Estimated by a model fitted to DFT

When a complex of Al at a Hf site and substitutional Ga on the Hf sublattice in HfSiO4 [I41/amd] is calculated with ML-predicted HSE06, the binding energy (positive if they attract) (Al_Hf(-1) + Ga_Hf(-3) → Al_Hf–Ga_Hf(-4)) is -0.59 eV.

We ran ML-HSE06 on C on La's site next to Si on La's site in hexagonal La2O3 and found that its fixed-charge binding energy for C_La(+4) + Si_La(+1) → C_La–Si_La(+5) is 0.71 eV.

When a H_i interstitial beside substitutional Be on the Si sublattice in β-Si3N4 is calculated with estimated HSE06, the binding energy when E_F lies at the conduction band's bottom is -0.92 eV.

We ran estimated HSE06 on Ge on Al's site next to W on Al's site in α-Al2O3 and found that its binding energy of the +2 complex is -0.35 eV.

We ran ML-HSE06 on Zn occupying one Zr site and one C atom in place of a host Zr atom on neighbouring sites in monoclinic ZrO2 and found that its reaction energy gain for C_Zr(+1) + Zn_Zr(0) → C_Zr–Zn_Zr(+1) is 1.26 eV.

When Al at a site normally held by Ce as a nearest neighbour of one C atom in place of a host O atom in ceria (CeO2) is calculated with estimated HSE06, the complex binding energy, Al_Ce(-1) + C_O(0) → Al_Ce–C_O(-1) is 1.21 eV.

When one Re atom in place of a host W atom directly beside C at a site normally held by Se in bulk 2H-WSe2 is calculated with estimated HSE06, the neutral binding energy is 1.17 eV.

We ran ML-HSE06 on interstitial Cr next to H at an interstitial site in monoclinic HfO2 and found that its binding energy (positive if they attract) (Fermi level at the host's own trapped hole's level) is -0.68 eV.

We ran ML-predicted HSE06 on the 1NN complex of B occupying one Sn site with one F atom in place of a host O atom in rutile SnO2 [P42/mnm] and found that its pair binding energy (B_Sn(-1) + F_O(+1) → B_Sn–F_O(0)) is 1.15 eV.

When interstitial O and the Sc_Zn substitutional defect on neighbouring sites in InGaZnO4 [P2/m] (an ordered alloy) is calculated with estimated HSE06, the binding energy in the neutral charge state is 0.6 eV.

When substitutional Ag on the Ga sublattice paired with substitutional Na on the Ga sublattice in zinc-blende GaAs is calculated with surrogate HSE06, the binding energy (positive if they attract) (between neutral defects) is 0.47 eV.

When a complex of a B_C substitution and Mg at a C site in 4H-SiC [P63mc] is calculated with surrogate HSE06, the binding energy of the pair in charge state +2 is 1.29 eV.

We ran ML-HSE06 on the nearest-neighbour configuration of a single F atom replacing P and N on the P sublattice in zinc-blende InP and found that its binding energy for F_P(+1) + N_P(0) → F_P–N_P(+1) is 0.31 eV.

We ran ML-HSE06 on a complex of a single Sn atom replacing Ga and Si on the Ga sublattice at nearest-neighbour separation in zinc-blende GaP and found that its binding energy (positive if they attract) (Si_Ga(+1) + Sn_Ga(+1) → Si_Ga–Sn_Ga(+2)) is -0.31 eV.

We ran ML-predicted HSE06 on one Ga atom in place of a host Si atom next to the Cl-on-Si substitution in silicon and found that its pair binding energy for a Fermi level at the valence band's top is 2.02 eV.

We ran ML-estimated HSE06 on the Fe interstitial next to B substituting for N in hexagonal BN and found that its defect-pair binding energy for B_N(-2) + Fe_i(0) → B_N–Fe_i(-2) is 1.9 eV.

We ran estimated HSE06 on F occupying one O site and Re occupying one Be site side by side in wurtzite BeO [P63mc] and found that its binding energy (positive if they attract) (F_O(+1) + Re_Be(0) → F_O–Re_Be(+1)) is 0.73 eV.

We ran ML-predicted HSE06 on a nearest-neighbor pair of sodium on the boron site and nitrogen replacing an arsenic atom in zinc-blende BAs and found that its binding energy (attraction positive) for N_As(0) + Na_B(-2) → N_As–Na_B(-2) is 1.7 eV.

When Hf on Zn's site next to interstitial N in zinc-blende ZnS is calculated with ML-HSE06, the pair binding energy for a Fermi level at the conduction band's bottom is 0.42 eV.

We ran estimated HSE06 on the 1NN complex of Sb on the Ga sublattice with the N monovacancy in hexagonal GaN and found that its charge-conserving binding energy for Sb_Ga(+2) + v_N(-1) + e⁻ → Sb_Ga–v_N(0) is 2.55 eV.

We ran ML-estimated HSE06 on the first-neighbour pair formed by Zn at a site normally held by Sc and an extra Mn atom between lattice sites in bixbyite Sc2O3 and found that its Fermi-level-dependent binding energy at mid-gap is 1.39 eV.

When substitutional C on the Ge site with O on the Ge sublattice as its nearest neighbour in germanium is calculated with surrogate HSE06, the energy lowering upon pairing, C_Ge(0) + O_Ge(-1) → C_Ge–O_Ge(-1) is 0.86 eV.

When the F_O-Lu_Si complex in sinoite (Si2N2O) is calculated with ML-HSE06, the binding energy (attraction positive) for F_O(+1) + Lu_Si(-1) → F_O–Lu_Si(0) is 2.03 eV.

When a Zn atom at an interstitial site beside Sr on the Zn site in wurtzite ZnO [P63mc] is calculated with ML-predicted HSE06, the neutral-state association energy is 0.38 eV.